Task: estimate the ML-r²SCAN+rVV10 with HSE06 band edges result for Tb on the Cd site in CdMg2Se4Zn [I-42m, tetragonal] (at the allowed chemical potentials that minimize its formation energy) (remark: further charges may be stable).
Answer: formation energy with Fermi level in mid gap 0.7 eV

Task: estimate the ML model of the study of a defect (r²SCAN, against HSE06's band edges) result for Ti on the La site in La2O3 [Ia-3, cubic] (remark: further charges may be stable).
Answer: defect's formation energy in mid-gap, under the growth that favours it 0.4 eV

Q: What does an ML model of the study of a defect (r²SCAN, against HSE06's band edges) give for F on the Se site in AlGa3Se4 [P3m1, trigonal] (remark: further charges may be stable)?
A: The defect's formation energy in mid-gap, under the growth that favours it is 1.7 eV.

Q: What does ML-r²SCAN with HSE06 band edges give for antisite Si on the Mg sublattice in Mg2O4Si [Pnma, orthorhombic] (at the allowed chemical potentials that minimize its formation energy) (remark: further charges may be stable)?
A: The formation energy with Fermi level in mid gap is 1.5 eV.

Q: What does an ML model of the study of a defect (r²SCAN+rVV10, against HSE06's band edges) give for Co in an interstitial position in GaTe [C2/m, monoclinic] (remark: further charges may be stable)?
A: The defect's formation energy in mid-gap, under the growth that favours it is 1.6 eV.

Q: What does an ML model of the study of a defect (r²SCAN+rVV10, against HSE06's band edges) give for Sb on Si's site in SiSe2 [Ibam] (remark: further charges may be stable)?
A: The defect's formation energy in mid-gap, under the growth that favours it is 1.2 eV.

Q: What does ML-r²SCAN+rVV10 with HSE06 band edges give for F on the Te site in Cd4Hg2S3Te3 [C2/c, monoclinic] (at the allowed chemical potentials that minimize its formation energy) (remark: further charges may be stable)?
A: The formation energy with Fermi level in mid gap is 0.9 eV.

Q: What does ML-r²SCAN with HSE06 band edges give for W on the Nb site in Li4Nb3O12Ta [R3, rhombohedral] (at the allowed chemical potentials that minimize its formation energy) (remark: further charges may be stable)?
A: The formation energy with Fermi level in mid gap is -1.6 eV.

Task: estimate the ML-r²SCAN+rVV10 with HSE06 band edges result for Se on the S site in BiCuS3Sr [Cmcm, orthorhombic] (at the allowed chemical potentials that minimize its formation energy) (remark: further charges may be stable).
Answer: formation energy with Fermi level in mid gap 0.2 eV

Q: What does ML-r²SCAN with HSE06 band edges give for Sb on the Sn site in Nb2NiRuSn2 [I-42d, tetragonal] (at the allowed chemical potentials that minimize its formation energy) (remark: further charges may be stable)?
A: The formation energy with Fermi level in mid gap is -0.2 eV.

Q: What does ML-r²SCAN with HSE06 band edges give for Ag vacancy in AgZn2AlSe4 [I-42m] (in the growth that favours it most) (remark: further charges may be stable)?
A: The formation energy with Fermi level in mid gap is 0.1 eV.

Task: estimate the ML-r²SCAN+rVV10 with HSE06 band edges result for H in an interstitial position in Cd3Se4Zn [P-43m, cubic] (at the allowed chemical potentials that minimize its formation energy) (remark: further charges may be stable).
Answer: formation energy with Fermi level in mid gap 1.5 eV

Q: What does ML-r²SCAN with HSE06 band edges give for Y on the Mg site in Mg2O8Ti3 [C2/m, monoclinic] (at the allowed chemical potentials that minimize its formation energy) (remark: further charges may be stable)?
A: The formation energy with Fermi level in mid gap is -1.1 eV.

Q: What does ML-r²SCAN with HSE06 band edges give for Cl on the O site in AlGa3O6 [P-1, triclinic] (at the allowed chemical potentials that minimize its formation energy) (remark: further charges may be stable)?
A: The formation energy with Fermi level in mid gap is 0.8 eV.

Task: estimate the ML-r²SCAN with HSE06 band edges result for Co on Y's site in Y5ScN6 [C2/m] (in the growth that favours it most) (remark: further charges may be stable).
Answer: formation energy with Fermi level in mid gap 3.0 eV

Task: estimate the ML model of the study of a defect (r²SCAN+rVV10, against HSE06's band edges) result for H in an interstitial position in GaSb [P63mc, hexagonal] (remark: further charges may be stable).
Answer: defect's formation energy in mid-gap, under the growth that favours it 1.9 eV

Task: estimate the ML-r²SCAN with HSE06 band edges result for As on the Si site in y-O7Si2Y2 (at the allowed chemical potentials that minimize its formation energy) (remark: further charges may be stable).
Answer: formation energy with Fermi level in mid gap 1.1 eV

Task: estimate the ML-r²SCAN with HSE06 band edges result for Ge on the Si site in Ca2HNaO9Si3 [P-1, triclinic] (at the allowed chemical potentials that minimize its formation energy) (remark: further charges may be stable).
Answer: formation energy with Fermi level in mid gap 0.4 eV

Task: estimate the ML model of the study of a defect (r²SCAN+rVV10, against HSE06's band edges) result for K in an interstitial position in Be2HgTe3 [I-4m2, tetragonal] (remark: further charges may be stable).
Answer: defect's formation energy in mid-gap, under the growth that favours it 3.0 eV

Task: estimate the ML-r²SCAN with HSE06 band edges result for Al on Hf's site in HfSnSi2O7 [C2] (in the growth that favours it most) (remark: further charges may be stable).
Answer: formation energy with Fermi level in mid gap 0.3 eV

Task: estimate the ML model of the study of a defect (r²SCAN, against HSE06's band edges) result for P on Si's site in SiC [P63mc] (remark: further charges may be stable).
Answer: defect's formation energy in mid-gap, under the growth that favours it 0.1 eV

Q: What does ML-r²SCAN with HSE06 band edges give for P on O's site in Y3Al5O12 [Ia-3d] (in the growth that favours it most) (remark: further charges may be stable)?
A: The formation energy with Fermi level in mid gap is 4.2 eV.

Task: estimate the ML-r²SCAN with HSE06 band edges result for a vacant La site in InLaO3 [R-3, rhombohedral] (at the allowed chemical potentials that minimize its formation energy) (remark: further charges may be stable).
Answer: formation energy with Fermi level in mid gap 2.5 eV

Task: estimate the ML-r²SCAN+rVV10 with HSE06 band edges result for Ge on the Bi site in BiInSe3 [R3m, rhombohedral] (at the allowed chemical potentials that minimize its formation energy) (remark: further charges may be stable).
Answer: formation energy with Fermi level in mid gap 0.3 eV

Q: What does ML-r²SCAN with HSE06 band edges give for La on the Ca site in grossular (Al2Ca3O12Si3) (at the allowed chemical potentials that minimize its formation energy) (remark: further charges may be stable)?
A: The formation energy with Fermi level in mid gap is -0.1 eV.

Q: What does ML-r²SCAN+rVV10 with HSE06 band edges give for a vacant Mg site in As2MgS4Sn [C2221, orthorhombic] (at the allowed chemical potentials that minimize its formation energy) (remark: further charges may be stable)?
A: The formation energy with Fermi level in mid gap is 0.8 eV.

Task: estimate the ML-r²SCAN+rVV10 with HSE06 band edges result for Br on the Se site in Ag3GaSe4Sr [Fdd2, orthorhombic] (at the allowed chemical potentials that minimize its formation energy) (remark: further charges may be stable).
Answer: formation energy with Fermi level in mid gap 1.0 eV

Q: What does ML-r²SCAN+rVV10 with HSE06 band edges give for Se on the S site in S3SbTl3 [R3m, rhombohedral] (at the allowed chemical potentials that minimize its formation energy) (remark: further charges may be stable)?
A: The formation energy with Fermi level in mid gap is 0.0 eV.

Task: estimate the ML-r²SCAN with HSE06 band edges result for Li on the Cd site in CdClS2Sb [Pnma, orthorhombic] (at the allowed chemical potentials that minimize its formation energy) (remark: further charges may be stable).
Answer: formation energy with Fermi level in mid gap 0.1 eV

Q: What does an ML model of the study of a defect (r²SCAN+rVV10, against HSE06's band edges) give for interstitial H in CsPt2Te3 [R-3m] (remark: further charges may be stable)?
A: The defect's formation energy in mid-gap, under the growth that favours it is 1.5 eV.

Task: estimate the ML-r²SCAN+rVV10 with HSE06 band edges result for N on the S site in As2S3 [P21/c, monoclinic] (at the allowed chemical potentials that minimize its formation energy) (remark: further charges may be stable).
Answer: formation energy with Fermi level in mid gap 2.5 eV

Q: What does ML-r²SCAN+rVV10 with HSE06 band edges give for Na on the Sn site in Ag2CdS3SeSn [Cm, monoclinic] (at the allowed chemical potentials that minimize its formation energy) (remark: further charges may be stable)?
A: The formation energy with Fermi level in mid gap is 2.6 eV.